Machine-learning estimates, not calculations

orthorhombic SrNbO3(100)/orthorhombic Sc2Te3(001) stack | ML-estimated r²SCAN+rVV10 (remark: this method failed a lab check: work of separation) | interface separation energy 1.71 J m-2
Zn(0001)/aluminium diboride-structured YB2(10−11) | ML-estimated r²SCAN+rVV10 (remark: this method has passed no lab check, and failed one on pairs that react) | work of interfacial separation per unit area 2.06 J m-2
cation-ordered rock-salt Li3NbO4(100)/orthorhombic Pb2OClF(010) stack | ML-estimated r²SCAN+rVV10 | interface separation energy 0.26 J m-2
fcc Au(110)/tetragonal CoSn2(110) stack | ML-estimated r²SCAN+rVV10 | interface separation energy 2.18 J m-2
tetragonal TiGa3(112)/tetragonal Mo2B(101) stack | ML-estimated r²SCAN+rVV10 | interface separation energy 3.8 J m-2
fcc Au(100)/tetragonal TaO2(101) stack | ML-estimated r²SCAN+rVV10 | interface separation energy 1.96 J m-2
Na(110) on LaInO3(010) (orthorhombic perovskite structure) | ML-estimated r²SCAN+rVV10 (remark: this method failed a lab check: a work of adhesion's change between two substrates) | work of interfacial separation per unit area 2.48 J m-2
P4/mmm TiAl(110) on Fm-3m Rb2S(110) | ML-estimated r²SCAN+rVV10 (remark: this method failed a lab check: work of separation) | interface separation energy 0.68 J m-2